Estimates for ideal, clean interfaces

estimated r2SCAN+rVV10 run on As (0001) (R-3m) on GaN (10-10) (P6_3mc) (remark: this method failed a lab check: work of separation) finished: separation work = 0.75 J/m^2
estimated r2SCAN+rVV10 run on Rb2CaH4 (001) (I4/mmm) on YOF (0001) (R-3m) finished: separation work = 0.18 J/m^2
estimated r2SCAN+rVV10 run on SrHfO3 (001) (Pnma) on InSb (110) (F-43m) finished: separation work = 0.65 J/m^2
estimated r2SCAN+rVV10 run on Pnma Cr3C(010) on R-3m Bi3Se4(0001) finished: separation work = 3.2 J/m^2
estimated r2SCAN+rVV10 run on Nb3S4 (11-20) (P6_3/m) on Zr2Ni (101) (I4/mcm) finished: separation work = 2.25 J/m^2
estimated r2SCAN+rVV10 run on NiB (010) (Cmcm) on MoP (0001) (P-6m2) finished: separation work = 4.73 J/m^2
estimated r2SCAN+rVV10 run on ScGe2 (010) (Cmcm) on Li2Te (110) (Fm-3m) (remark: this method failed a lab check: work of separation) finished: separation work = 0.64 J/m^2
estimated r2SCAN+rVV10 run on ZrTe2 (0001) (P-3m1) on TlBr (110) (Pm-3m) (remark: this method failed a lab check: work of separation) finished: separation work = 0.28 J/m^2
estimated r2SCAN+rVV10 run on NiGe (101) (Pnma) on MoGe2 (001) (Pnma) finished: separation work = 3.12 J/m^2
estimated r2SCAN+rVV10 run on Co2AlSi2 (0001) (P-3m1) on Li2O (111) (Fm-3m) (remark: this method failed a lab check: work of separation) finished: separation work = 0.49 J/m^2
estimated r2SCAN+rVV10 run on Cu (100) (Fm-3m) on Au2O3 (010) (Fdd2) (remark: this method failed a lab check: work of separation) finished: separation work = 3.05 J/m^2
estimated r2SCAN+rVV10 run on V6C5 (0001) (P3_112) on MnF2 (101) (P4_2/mnm) (remark: this method failed a lab check: work of separation) finished: separation work = 1.7 J/m^2